Estimated by a model fitted to DFT

[ML-HSE06] monoclinic ZrO2, Ge_Zr-N_i complex: charge-conserving binding energy for Ge_Zr(0) + N_i(+1) → Ge_Zr–N_i(+1) = 0.96 eV
[ML-HSE06] alpha-Al2O3 (R-3c), Sn_Al-Cu_i complex: binding energy (positive if they attract) (Sn_Al(+1) + Cu_i(+3) → Sn_Al–Cu_i(+4)) = -1.39 eV
[estimated HSE06] cubic BAs (F-43m), oxygen in place of one arsenic atom paired with a Sc_B substitution: neutral complex dissociation energy = 1.72 eV
[ML-HSE06] beta-Ga2O3 (C2/m), single C atom replacing Ga as a nearest neighbour of Na at a site normally held by Ga: binding energy for all-neutral constituents = 4.65 eV
[estimated HSE06] diamond cubic Si (Fd-3m), Sr_Si-Cu_i pair: pair binding energy at total charge +1 = 0.84 eV
[surrogate HSE06] CuAu-I ordered InGaAs2 (P-4m2), Br at a site normally held by As adjacent to the Mg-on-Ga substitution, an ordered alloy: binding energy with the Fermi level at the valence band's top = 0.94 eV
[surrogate HSE06] Hf0.5Zr0.5O2 in hafnia's polar orthorhombic form, with Hf and Zr in alternate (001) planes, Li_Zr-Mg_Hf pair: binding energy evaluated at the host's own trapped hole's level = 1.22 eV
[ML-predicted HSE06] 4H-SiC, 1NN complex of Cu at an interstitial site with Se at a site normally held by Si: binding energy of the pair in charge state 0 = 1.12 eV
[surrogate HSE06] hexagonal BN, complex of Ga at a B site and a Cr_i interstitial: binding energy (positive if they attract) (Fermi level at the conduction band's bottom) = 1.81 eV
[ML-predicted HSE06] wurtzite GaN, one Zr atom in place of a host Ga atom and Hf at a site normally held by Ga on neighbouring sites: binding energy of the pair in charge state +2 = -0.38 eV
[surrogate HSE06] cassiterite (SnO2), nearest-neighbor pair of Ta substituting for Sn and a Hf_Sn substitution: binding energy for E_F pinned at the valence band's top = 0.02 eV
[ML-predicted HSE06] monoclinic HfO2, As on Hf's site next to Sc on Hf's site: energy gain upon As_Hf(-3) + Sc_Hf(-1) → As_Hf–Sc_Hf(-4) = -0.44 eV
[ML-estimated HSE06] zinc-blende ZnSe, Sc substituting for Zn and Cl occupying one Se site side by side: binding energy for E_F pinned at the conduction band's bottom = 0.08 eV
[ML-HSE06] bulk 2H-MoS2, Cl substituting for S beside a C atom occupying a Mo site: binding energy (positive if they attract) (C_Mo(-1) + Cl_S(+1) → C_Mo–Cl_S(0)) = 1.18 eV
[ML-estimated HSE06] zinc-blende CdTe (F-43m), Si-on-Cd substitution next to F substituting for Te: binding energy (attraction positive) for F_Te(-1) + Si_Cd(0) → F_Te–Si_Cd(-1) = 1.12 eV
[ML-estimated HSE06] hafnon (HfSiO4), Mn_Hf-Sc_Si complex: reaction energy gain for Mn_Hf(-3) + Sc_Si(-1) → Mn_Hf–Sc_Si(-4) = -0.83 eV
[surrogate HSE06] zinc-blende GaAs, complex of a Ca atom occupying a Ga site and N on the As site: binding energy of the -1 complex = 0.89 eV
[ML-HSE06] SiGe, ordered as zinc blende (the real alloy is random), complex of Zn substituting for Ge and an interstitial N atom at nearest-neighbour separation: energy lowering upon pairing, Zn_Ge(-2) + N_i(0) → Zn_Ge–N_i(-2) = 0.29 eV
[ML-predicted HSE06] bixbyite In2O3 (Ia-3), La_In-Lu_In pair: binding energy, neutral complex from neutral partners = 0.03 eV
[ML-estimated HSE06 hybrid DFT] β-Si3N4 (P63/m), Mg on Si's site next to interstitial vanadium (V, which isn't a vacancy): binding energy of the complex (neutral pair from neutral constituents, > 0 is attractive) = 7.08 eV
[ML-HSE06] germanium, B on Ge's site next to Zn on Ge's site: energy lowering upon pairing, B_Ge(-1) + Zn_Ge(-2) → B_Ge–Zn_Ge(-3) = -0.6 eV
[ML-estimated HSE06] rhombohedral LaAlO3, Ta substituting for La as a nearest neighbour of an interstitial Li atom: fixed-charge binding energy for Ta_La(+1) + Li_i(+1) → Ta_La–Li_i(+2) = 0.2 eV
[ML-predicted HSE06] wurtzite ZnO, O monovacancy next to one N atom in an interstitial position: binding energy of the pair in charge state +1 = 2.61 eV
[estimated HSE06] bulk 2H-WSe2, Cl_Se substitutional defect paired with substitutional Te on the Se site at nearest-neighbour distance: neutral binding energy = 0.03 eV
[surrogate HSE06] wurtzite BeO (P63mc), S replacing an O atom paired with a vacant Be site: association energy for S_O(+1) + v_Be(0) → S_O–v_Be(+1) = 4.99 eV
[estimated HSE06] tungstenite (WS2) (P63/mmc), N on S's site next to interstitial Cu: binding energy of the 0 complex = 1.25 eV
[estimated HSE06] rutile GeO2, indium substituting for germanium next to a vacancy on the germanium site: binding energy (Fermi level at the valence band's top) = 1.63 eV
[surrogate HSE06] α-quartz SiO2, nearest-neighbour pair of N occupying one O site and one Cu atom in an interstitial position: neutral complex dissociation energy = 4.74 eV